Estimated by a model fitted to DFT

With estimated HSE06, we obtain for a nearest-neighbor Va_Zr–F_i pair in monoclinic ZrO2 (P2_1/c, #14) a binding energy E_b ((Va_Zr–F_i)[-1] from Va_Zr[0] + F_i[-1], energy released on pairing) of 1.72 eV.
Calculations on Ti on Al's site next to a vacancy of As in zinc-blende AlAs (F-43m) with estimated HSE06 (remark: shallow levels aren't counted) yield a transition level ε(+2/+1) measured from the VBM of 0.54 eV.
With estimated HSE06, we obtain for a nearest-neighbor Ag_Al–Sb_La pair in rhombohedral perovskite AlLaO3 (remark: shallow levels aren't counted) a transition level ε(+1/0) measured from the VBM of 1.22 eV.
Calculations on Br_i migration in wurtzite BeO (P6_3mc, #186) (charge state +3) with ML-HSE06 yield a migration barrier of 2.71 eV.
With ML-predicted HSE06, we obtain for a nearest-neighbor Se_O–Zr_Hf pair in polar orthorhombic HfO2 (Pca2_1, #29) (remark: shallow levels aren't counted) a transition level ε(+4/+2) measured from the VBM of 1.06 eV.
With estimated HSE06, we obtain for a nearest-neighbor Zn_Y–C_i pair in bixbyite Y2O3 a binding energy E_b ((Zn_Y–C_i)[+1] from Zn_Y[-1] + C_i[+2], energy released on pairing) of 2.35 eV.
Calculations on a nearest-neighbor Cl_C–Co_i pair in 4H-SiC with ML-estimated HSE06 (remark: shallow levels aren't counted) yield a transition level ε(+4/+3) measured down from the CBM of 2.36 eV.
With ML-r²SCAN, we obtain for Ga_i migration in rhombohedral TaLiO3 (R3c, #161) (charge state +3) a migration barrier of 1.41 eV.
Calculations on B on Ga's site next to Zr on Ga's site in zinc-blende GaAs (F-43m) with ML-predicted HSE06 yield a binding energy E_b ((B_Ga–Zr_Ga)[+1] from B_Ga[0] + Zr_Ga[+1], energy released on pairing) of 0.03 eV.
Calculations on a nearest-neighbor Ni_Ge–Sn_Si pair in zinc blende SiGe (chemically ordered alloy) with estimated HSE06 (remark: shallow levels aren't counted) yield a transition level ε(0/-1) measured from the VBM of 0.58 eV.
Calculations on a nearest-neighbor F_N–Sn_Ga pair in hexagonal GaN with estimated HSE06 yield a binding energy E_b ((F_N–Sn_Ga)[+1] from F_N[0] + Sn_Ga[+1], energy released on pairing) of 1.11 eV.
Calculations on a nearest-neighbor C_O–C_i pair in alpha-quartz SiO2 (P3_221, #154) with ML-HSE06 (remark: shallow levels aren't counted) yield a transition level ε(-1/-2) measured from the VBM of 6.99 eV.